Estimates, from a fitted model

compound | ML-estimated fundamental band gap [eV]
Mg3.39Hf0.1Y0.01Sb2 (P-3m1, no. 164) is 0.73
Hg5In2S8 is 1.81
CuAgHgPbS4 is 0.91
Ga3HoS6 is 2.76
CuGa0.87Sc0.13Se2 (I-42d, no. 122) is 1.74
Ti5Os0.4Ta0.6O12 is 2.28
ClCrO2 is 1.52
BaLa2S10Ti3 (C222, no. 21) is 0.87
O6Sr2Tl2Zn is 2.31
Cu2Zn0.3Cd0.7SnS4 is 1.38
Cd0.9Mg0.1Te is 1.71
Ca2Si0.95Ge0.05O4 (P21/c, no. 14) is 6.64
Tb0.5La0.5CuTe2 is 0.67
Zn0.99Sr0.01Se is 2.71
La4O6S6Si3 is 4.22
Ti0.77P0.23O2 is 3.15
BIS4Sr3 (Pnma, no. 62) is 3.56
Cu0.5GePb1.75Se0.08S3.92 is 1.55
AuH5C2Se is 2.86
Gd4.6Pr0.4AgS8 (I-43d, no. 220) is 2.27
Rb2SnI0.4Br5.6 is 2.39
Ga3N5Sr3 is 2.41
F2 is 6.13
Fe0.7Ga1.3O3 is 2.55
Na0.3Cr4MnTl0.7Te8 is 0.23
La3NO11Se2 is 4.28
Rb0.85Tl0.15Cl is 5.59
GaI2.4N0.6O9 is 3.96
Ca2DyTaO6 is 4.56
EuO4Sc2 is 2.75